Approximate values: calculated results with some random noise added.

We consider a H–H defect pair (H_i–H_i) in quartz-type GeO2 (remark: the host may rearrange around H_i(-1)), for which the approximate HSE06 E_bind (n-type limit, EF = Ec, energy released on pairing) is 0.38 eV.
In the approximate HSE06 description of Sc in place of Ga at the interface of InAs on GaSb(001) (1.33×10¹⁴ per cm²), the energy of the Ga-site substitutional defect in the fourth atomic layer on the GaSb side, relative to the primary interface site is about 0.1 eV.
Entry for a Pb(110) contact to 1L-h-BN: approximate r2SCAN+rVV10 ideal work of separation (unrelaxed) = about 0.13 J/m².
Density functional theory with approximate r2SCAN puts the solute segregation energy at the strongest trapping site for Ba in Ta at 700 K at about -1.6 eV.
For the interface separation energy for R-3m CuCrO2(1-102) on Fm-3m GeTe(100), the approximate r2SCAN+rVV10 value is about 1.10 J/m².
For reference, the approximate HSE06 E_bind (neutral defects, energy released on pairing) for a Nb–vacancy defect pair (Nb_W–V_W) in 2H-WSe2 is 0.2 eV.
If approximate HSE06 is used for a tellurium divacancy (V_Te–V_Te) in zinc-blende ZnTe (remark: v_Te–v_Te can rearrange into a lower defect), the resulting transition level (+2/0) below Ec is 1.1 eV.
Next is an Al–O defect pair (Al_Y–O_i) in cubic Y2O3, where approximate HSE06 puts the E_bind ((Al_Y-O_i)[0] from Al_Y[0] + O_i[0], energy released on pairing) at 1.0 eV.
This section concerns P_Ge or P_Si at the Si0.5Ge0.5/Si(001) interface (at a coverage of 0.84 × 10¹⁴ atoms cm⁻²) (remark: the alloy is an ordered stand-in), whose E_seg (from bulk Si) in approximate r2SCAN is about 0.00 eV.
For the E_bind (neutral defects, energy released on pairing) for a F–La defect pair (F_O–La_Zr) in HfZrO4 (Pc, No. 7, chemically ordered alloy), the approximate HSE06 value is about 4.4 eV.
For vacancy-assisted diffusion of substitutional Na on Mg sites in rock-salt MgO (Fm-3m, No. 225, triply negative) (remark: The guest and the vacancy have formal charges of one sign, so they may repel, and be kept together only by the definition), the approximate r2SCAN highest transition state energy for dopant hopping is 2.08 eV.
Going by approximate r2SCAN, the E_bind ((Lu_Hf-N_O)[+4] from Lu_Hf[-1] + N_O[+5], energy released on pairing) for a Lu–N defect pair (Lu_Hf–N_O) in m-HfO2 (remark: the host may rearrange around Lu_Hf–N_O(+4); N_O(+5) may not be converged) should be about 1.7 eV.
The conduction-band edge of Ba3In2O6 above that of AlInP2 that approximate r2SCAN+rVV10 with HSE06 band edges assigns to I4/mmm Ba3In2O6(001) on P-4m2 AlInP2(100) [zincblende (110)] is about -0.46 eV.
For the 3D migration energy Em (upper bound) for vacancy-assisted diffusion of substitutional Ni on Ta sites in WC-type TaN (P-6m2, No. 187), the approximate r2SCAN value is about 4.24 eV.
